MnSb2O6 (No. 162) was studied in ML-HSE06, where its E_f equals -1.56 eV atom⁻¹. Ti2Si4NiMo (No. 65) was studied in ML-r2SCAN, where its E_f equals -0.60 eV atom⁻¹. Within ML-PBEsol, Nb16NiBa7O48 (No. 8) is found to have an E_f of -2.82 eV atom⁻¹. W4Pt4Na3O18 (No. 204) was studied in ML-r2SCAN, where its E_f equals -1.69 eV atom⁻¹.